Machine-learning estimates, not calculations

Compound, Symmetry, System, Functional, Migration barrier [eV]
ZrO2, "P21/c, No. 14", "diffusion of Zr-site Mn via Zr vacancies, monoclinic, q = -3", ML-predicted HSE06 hybrid DFT, 2.77
GeO2, P42/mnm, "H migration by the interstitial mechanism, rutile, charge -1", ML-estimated r2SCAN meta-GGA, 0.73
CdTe, "F-43m, No. 216", "Sn_i migration, zinc-blende, q = +1", estimated r2SCAN meta-GGA, 0.72
SnO, "P4/nmm, No. 129", "S_i migration, tetragonal, q = 0", ML-estimated r2SCAN meta-GGA, 0.84
HfO2, P21/c, "Mn migration by the interstitial mechanism, monoclinic, charge +1", surrogate r2SCAN meta-GGA, 2.99
CaF2, "Fm-3m, No. 225", "diffusion of F-site Br via F vacancies, fluorite-type, q = +1", estimated r2SCAN meta-GGA, 2.31
TiO2, "I41/amd, No. 141", "diffusion of Ti-site Ca via Ti vacancies, anatase, q = -6", ML-r2SCAN meta-GGA, 2.16
TaN, "P-6m2, No. 187", "diffusion of N-site Cu via N vacancies, WC-type", ML-estimated r2SCAN meta-GGA, 4.71
C, "Fd-3m, No. 227", "As_i migration, diamond-cubic, q = -1", ML-estimated r2SCAN meta-GGA, 4.15
BAs, "F-43m, No. 216", "interstitial vanadium diffusion, zinc-blende, q = -1", ML-predicted r2SCAN meta-GGA, 2.34
ZrN, Fm-3m, "Sc migration by the vacancy mechanism, rock-salt, on Zr's site, paired with a vacancy of Zr", estimated r2SCAN meta-GGA, 3.67
ZnSe, "F-43m, No. 216", "Sn_i migration, zinc-blende, q = +2", ML-r2SCAN meta-GGA, 1.05
GaN, "P63mc, No. 186", "W_i migration, wurtzite, q = +6", estimated r2SCAN meta-GGA, 1.98
Al2O3, R-3c, "Mn migration by the interstitial mechanism, corundum, charge 0", ML-estimated HSE06 hybrid DFT, 2.31
AlAs, F-43m, "Zr migration by the interstitial mechanism, zinc-blende, charge +2", surrogate r2SCAN meta-GGA, 1.73
InP, "F-43m, No. 216", "Te_i migration, zinc-blende, q = 0", ML-r2SCAN meta-GGA, 0.94
Y3Al5O12, "Ia-3d, No. 230", "diffusion of O-site N via O vacancies, garnet, q = +3", surrogate HSE06 hybrid DFT, 1.33
La2O3, "P-3m1, No. 164", "Co_i migration, hexagonal, q = -1", estimated r2SCAN meta-GGA, 0.92
SnO2, "P42/mnm, No. 136", "diffusion of Sn-site Cd via Sn vacancies, rutile, q = -6", ML-HSE06 hybrid DFT, 2.06
MoS2, "P63/mmc, No. 194", "Ru_i migration, bulk 2H, q = +2", surrogate r2SCAN meta-GGA, 1.32
ZrSiO4, "I41/amd, No. 141", "diffusion of O-site I via O vacancies, zircon-type, q = +1", ML-estimated r2SCAN meta-GGA, 4.2
Sc2O3, Ia-3, "Te migration by the vacancy mechanism, bixbyite, on O's site, paired with a vacancy of O, charge +2", ML-estimated r2SCAN meta-GGA, 2.47
ZnTe, "F-43m, No. 216", "Ru_i migration, zinc-blende, q = +3", estimated r2SCAN meta-GGA, 1.13
GaP, "F-43m, No. 216", "Sb_i migration, zinc-blende, q = +1", surrogate r2SCAN meta-GGA, 1.01